Machine-learning estimates, not calculations

polar orthorhombic HfO2, interstitial Co paired with a single Be atom replacing Hf at nearest-neighbour distance
functional: ML-estimated HSE06
remark: shallow levels aren't counted
transition level below conduction band (0/-1): 2.57 eV

zinc-blende GaAs, O occupying one As site adjacent to an extra Cu atom between lattice sites
functional: surrogate HSE06
remark: shallow levels aren't counted
transition level below conduction band (+2/0): 0.92 eV

zinc-blende InP (F-43m), Ga_P-O_P complex
functional: estimated HSE06
remark: shallow levels aren't counted
CBM-referenced depth of ε(+1/0): 0.77 eV

wurtzite AlN (P63mc), substitutional Sc on the Al sublattice paired with substitutional Te on the N sublattice
functional: ML-estimated HSE06
remark: shallow levels aren't counted
transition level below conduction band (+1/0): 0.66 eV

cubic Y2O3 (Ia-3), P_O-O_i complex
functional: ML-predicted HSE06
remark: shallow levels aren't counted
CBM-referenced depth of ε(+2/+1): 2.98 eV

2H-WSe2 (P63/mmc), Ga_W-Sn_W complex
functional: ML-predicted HSE06
remark: shallow levels aren't counted
transition level below conduction band (-1/-2): 0.72 eV

diamond, interstitial O adjacent to the Cr interstitial
functional: ML-estimated HSE06
remark: shallow levels aren't counted
+2/+1 transition level relative to the CBM (downward): 3.79 eV

rutile GeO2, Sb-on-Ge substitution paired with a single P atom replacing O at nearest-neighbour distance
functional: estimated HSE06
remark: shallow levels aren't counted
transition level below conduction band (+2/+1): 2.65 eV